# Surrogate-model predictions for known or invented materials (not calculations)

According to ML-r2SCAN+U, the (100) Mg7 Mo16 O32 Pd1 surface (space group Imm2) (from the bulk band edges) has an ionization potential of 4.56 eV.